Estimated by a model fitted to DFT

P42/mnm ZnF2(101) on R3m GeTe(11-20) by ML-estimated r²SCAN+rVV10 → work of separation 0.4 J/m²
film of ScPt(111) [Pm-3m] on NaErS2(10-14) [R-3m] by ML-estimated r²SCAN+rVV10 (remark: this method failed a lab check: work of separation) → work of separation 1.26 J/m²